A fitted model's guesses for known or invented materials

ML-r2SCAN+rVV10 run on Ba2GeAs3 (I4122, #98) finished: Pugh's ratio B/G = 2.0
ML-DFT-r2SCAN run on HfZrAg2 (P4mm, #99) finished: Pugh's ratio B/G = 2.3
ML-DFT-r2SCAN run on LaPd5Ga7 (Imm2) finished: Pugh's ratio B/G = 2.5
ML-DFT-r2SCAN run on lithium zinc germanate (Pmn21, #31) finished: Pugh's ratio B/G = 2.1
ML-DFT-r2SCAN run on Sr4GaSi3 (Pmm2, #25) finished: Pugh's ratio B/G = 1.3
ML-DFT-r2SCAN run on Cs2KGdF6 (I4/m, #87) finished: Pugh's ratio B/G = 2.3
ML-DFT-r2SCAN run on Nb4RuPbS8 (P63/mcm, #193) finished: Pugh's ratio B/G = 1.8
ML-r2SCAN+rVV10 run on Ga5BiP4 (P3m1, #156) finished: Pugh's ratio B/G = 1.6
ML-DFT-r2SCAN run on RhNb(PO4)2 (C2/m, #12) finished: Pugh's ratio B/G = 1.5
ML-DFT-r2SCAN run on Ca2PtInAl4 (Imm2, #44) finished: Pugh's ratio B/G = 1.5
ML-DFT-r2SCAN run on ScVAu6 (P4/mmm) finished: Pugh's ratio B/G = 4.0
ML-DFT-r2SCAN run on Sc3In5 (Pnma) finished: Pugh's ratio B/G = 2.1
ML-DFT-r2SCAN run on Co2SrGe (P21/c, #14) finished: Pugh's ratio B/G = 2.1
ML-r2SCAN+U run on rubidium cobalt trichloride (P63/mmc, #194) finished: Pugh's ratio B/G = 2.5
ML-DFT-r2SCAN run on Ta2N (R-3m) finished: Pugh's ratio B/G = 2.2
ML-DFT-r2SCAN run on Hf3Zr9C4Se6N2 (I4mm) finished: Pugh's ratio B/G = 1.6
ML-r2SCAN+rVV10 run on Ca3SbP (R3c, #161) finished: Pugh's ratio B/G = 1.9
ML-DFT-r2SCAN run on Nb8Ag16BiMo7O32 (P2/m, #10) finished: Pugh's ratio B/G = 3.5
ML-DFT-r2SCAN run on YAgPF (P4/nmm, #129) finished: Pugh's ratio B/G = 2.1
ML-r2SCAN+U run on Lu2Mo4O15 (P-1, #2) finished: Pugh's ratio B/G = 1.8
ML-r2SCAN+rVV10 run on GeH6CaN2O10Re2 (P-1, #2) finished: Pugh's ratio B/G = 2.1
ML-DFT-r2SCAN run on SrAl3Ge (P4/mmm, #123) finished: Pugh's ratio B/G = 2.7
ML-r2SCAN+rVV10 run on BaAgAuSb2 (P4/nmm, #129) finished: Pugh's ratio B/G = 2.8
ML-DFT-r2SCAN run on Li2ZnSn (F-43m, #216) finished: Pugh's ratio B/G = 1.3